Approximate values: calculated results with some random noise added.

Modelling P-doped a-Ti$_{0.50}$Si$_{0.50}$/Si contact sample 11 (dopant on Si site 3, layer 1, coordination: 6 Ti + 2 Si) with approximate HSE06 (VASP, unrelaxed, k points: 2), one finds that the electron SBH shift is about -0.2 eV.
In the approximate r2SCAN (VASP, relaxed, k points: 4, spin orbit: False) description of sample 1 of the contact of amorphous Ni$_{0.50}$Si$_{0.50}$ on silicon with Si replaced by Sb at plane 4, site 1 (4 Si neighbours), the electron SBH shift is about -0.8 eV.
We consider As_Si in the film at the a-Ti$_{0.62}$Si$_{0.38}$/Si interface (sample 1, site 8, neighbors: 6 Ti, 2 Si), for which the approximate r2SCAN (Ansatz, on VASP's structure, k points: 4) electron SBH shift is -0.06 eV.
Evaluating the electron SBH shift for B_Si at the a-Ti$_{0.50}$(Si,Ge)0.50/Si$_{0.5}$Ge$_{0.5}$ contact (wide sample 6, layer 3, site 3, nearest neighbors: 4 Si) with approximate r2SCAN (VASP, relaxed) gives 0.33 eV.
Method: approximate HSE06 + spin-orbit coupling; property: electron SBH shift; structure: sample 10 of the contact of amorphous Ti$_{0.50}$Si$_{0.50}$ on silicon with Si replaced by In at plane 5, site 1 (4 Si neighbours); value: 0.95 eV.
Within approximate HSE06 + spin-orbit coupling, the electron SBH shift for Si-site Al at the junction of amorphous Ti$_{0.50}$Si$_{0.50}$ with Si (wide sample no. 9, plane 1, site no. 5, local environment: 2 Ti, 3 Si) comes to -0.22 eV.
Based on approximate HSE06 + spin-orbit coupling, the electron SBH shift for the B_Si defect coordinated to 1 Ge and 3 Si at site 1 in plane 5 of Si$_{0.5}$Ge$_{0.5}$/a-Ti$_{0.33}$(Si,Ge)0.67 junction sample 4 is estimated at 1.01 eV.
In approximate HSE06 + spin-orbit coupling, the electron SBH shift associated with Ga_Si in the film at the a-Ti$_{0.50}$Si$_{0.50}$/Si interface (sample 15, site 4, neighbors: 6 Ti, 2 Si) is -0.05 eV.
The approximate r2SCAN (VASP, relaxed) functional places the electron SBH shift for sample 4 of the contact of amorphous Ni$_{0.50}$Si$_{0.50}$ on silicon with Si replaced by Sb at plane 5, site 3 (4 Si neighbours) at -1.27 eV.
Within approximate r2SCAN (VASP, relaxed), the electron SBH shift for wide model 7 of the a-Ti$_{0.50}$Si$_{0.50}$/Si interface with S_Si in plane 3 (site 1, 4 Si in the first shell) comes to about -0.2 eV.
With exchange and correlation described by approximate r2SCAN (VASP, unrelaxed, k points: 4), the electron SBH shift for the Ga_Si defect coordinated to 2 Ge and 2 Si at site 1 in plane 4 of Si$_{0.5}$Ge$_{0.5}$/a-Ti$_{0.50}$(Si,Ge)0.50 junction sample 14 is about 0.55 eV.
Method: approximate r2SCAN (VASP, unrelaxed); property: electron SBH shift; structure: sample 14 of the contact of amorphous Ti$_{0.50}$Si$_{0.50}$ on silicon with Si replaced by S at plane 2, site 1 (4 Si neighbours); value: -0.2 eV.
For an amorphous Ti$_{0.50}$(Si,Ge)0.50 contact on Si$_{0.5}$Ge$_{0.5}$ (sample 10) with the Ge atom at site 2 of layer 1 (coordinated to 3 Ti, 2 Ge and 1 Si) replaced by Al, the approximate HSE06 (VASP, unrelaxed, k points: 2) electron SBH shift is 0.04 eV.
We consider sample 1 of the contact of amorphous Co$_{0.50}$Si$_{0.50}$ on silicon with Si replaced by As at plane 4, site 1 (4 Si neighbours), for which the approximate r2SCAN (Ansatz, on VASP's structure) electron SBH shift is -0.59 eV.
As for sample 4 of the contact of amorphous Mo$_{0.33}$Si$_{0.67}$ on silicon with Si replaced by In at plane 5, site 1 (4 Si neighbours), the electron SBH shift with approximate r2SCAN (VASP, relaxed, spin orbit: False) comes out at 0.4 eV.
Density functional theory with approximate r2SCAN (Ansatz, unrelaxed, k points: 2) puts the electron SBH shift for an amorphous Ti$_{0.50}$(Si,Ge)0.50 contact on Si$_{0.5}$Ge$_{0.5}$ (sample 10) with the Ge atom at site 2 of layer 1 (coordinated to 3 Ti, 2 Ge and 1 Si) replaced by Al at 0.0 eV.
The value we adopt for the approximate r2SCAN (VASP, relaxed) electron SBH shift of sample 17 of the contact of amorphous Ti$_{0.50}$Si$_{0.50}$ on silicon with Si replaced by S at plane 3, site 1 (4 Si neighbours) is -0.48 eV.
For In-doped a-Ti$_{0.50}$Si$_{0.50}$/Si contact sample 19 (dopant on Si site 4, layer 2, coordination: 1 Ti + 4 Si), the electron SBH shift expected from approximate r2SCAN (VASP, relaxed) is 0.35 eV.
